Approximate values from a learned model for possibly hypothetical materials (not simulated directly)

When C10H8N12O2Zn2 in C2/c is calculated with ML-r²SCAN + spin-orbit coupling, the spin-splitting parameter α of the valence band is 0.0000 eV Å.

When C7H14NKO9P2 in P-1 is calculated with ML-r²SCAN + spin-orbit coupling, the spin-splitting parameter α of the valence band is 0.0000 eV Å.